Properties predicted by machine learning for real and hypothetical materials (not calculations).

According to ML-DFT (r2SCAN), RbK3Zn2Sn2 in Pm has a mean electron mass of 0.79 electron masses.